Learned estimates of DFT results for possibly hypothetical materials (not simulated directly).

crystalline IrC on amorphous Al2O3 by ML-r²SCAN (remark: a learned potential made the glass; this method failed a lab check) → WF_eff 4.7 eV
CoLu in contact with a-ZrO₂, interfacial oxygen 7 nm⁻² by ML-r²SCAN (remark: a learned potential made the glass; this method failed a lab check) → WF_eff 3.6 eV
Cd₃Mg in contact with a-HfO₂ by ML-r²SCAN (remark: a learned potential made the glass; this method failed a lab check) → WF_eff 3.5 eV
Rh on amorphous ZrO2 by ML-r²SCAN (remark: a learned potential made the glass; this method failed a lab check) → WF_eff 4.8 eV
ZrCa in contact with a-Al₂O₃ by ML-r²SCAN (remark: a learned potential made the glass; this method failed a lab check) → WF_eff 3.3 eV
AgTi in contact with a-HfO₂ by ML-r²SCAN (remark: a learned potential made the glass; this method failed a lab check) → WF_eff 3.6 eV
AlY in contact with a-Al₂O₃ by ML-r²SCAN (remark: a learned potential made the glass; this method failed a lab check) → WF_eff 3.4 eV
largely disordered LaRe in contact with a-HfO₂ by ML-r²SCAN (remark: a learned potential made the glass; this method failed a lab check) → WF_eff 3.3 eV
HfV in contact with a-SiO₂ by ML-r²SCAN (remark: a learned potential made the glass; this method failed a lab check) → WF_eff 3.7 eV
TiSi in contact with a-HfSiO₄, interfacial oxygen 4.5 nm⁻² by ML-r²SCAN (remark: a learned potential made the glass; this method failed a lab check) → WF_eff 4.3 eV
Sr3Nb on amorphous ZrO2 with 7 O/nm² between them by ML-r²SCAN (remark: a learned potential made the glass; this method failed a lab check) → WF_eff 3.5 eV
Sn₃Pt in contact with a-SiO₂ by ML-r²SCAN (remark: a learned potential made the glass; this method failed a lab check) → WF_eff 4.2 eV
RhRu in contact with a-ZrO₂, interfacial oxygen 2 nm⁻² by ML-r²SCAN (remark: a learned potential made the glass; this method failed a lab check) → WF_eff 4.8 eV
largely disordered Al₃Lu in contact with a-ZrO₂ by ML-r²SCAN (remark: a learned potential made the glass; this method failed a lab check) → WF_eff 3.6 eV
crystalline Ta₃WN₄ in contact with a-Al₂O₃ by ML-r²SCAN (remark: a learned potential made the glass; this method failed a lab check) → WF_eff 5.0 eV
Co₃Au in contact with a-Al₂O₃ by ML-r²SCAN (remark: a learned potential made the glass; this method failed a lab check) → WF_eff 4.6 eV